Within ML-r2SCAN meta-GGA, a WB2 contact on ZnO(10-10) is found to have a specific interface energy γ_i of 1.48 J/m^2.

Within ML-r2SCAN meta-GGA, a RhSn contact on diamond(001) is found to have a specific interface energy γ_i of 4.47 J/m^2.

Within ML-r2SCAN meta-GGA, Hf2Ni on AlAs(001) is found to have a specific interface energy γ_i of 0.32 J/m^2.

Within ML-r2SCAN meta-GGA, a Zr3Ga2 contact on diamond(111) is found to have a specific interface energy γ_i of 2.83 J/m^2.

an YB2 contact on Si(111) was studied in ML-r2SCAN meta-GGA, where its specific interface energy γ_i equals 0.81 J/m^2.

Within ML-r2SCAN meta-GGA, IrSn on 6H-SiC(000-1) is found to have a specific interface energy γ_i of 1.13 J/m^2.

Mg5Ga2 on CdZnTe2(110) was studied in ML-r2SCAN meta-GGA, where its specific interface energy γ_i equals -0.10 J/m^2.

Within ML-r2SCAN meta-GGA, a La contact on InP(110) is found to have a specific interface energy γ_i of -3.82 J/m^2.

Within ML-r2SCAN meta-GGA, a HfSi2 contact on ZnO(0001) is found to have a specific interface energy γ_i of -3.14 J/m^2.

a CoSn2 contact on CdSe(0001) was studied in ML-r2SCAN meta-GGA, where its specific interface energy γ_i equals 0.31 J/m^2.

Within ML-r2SCAN meta-GGA, a Pd2B contact on diamond(110) is found to have a specific interface energy γ_i of 4.25 J/m^2.

a TaRh3 contact on GaAs(110) was studied in ML-r2SCAN meta-GGA, where its specific interface energy γ_i equals 0.75 J/m^2.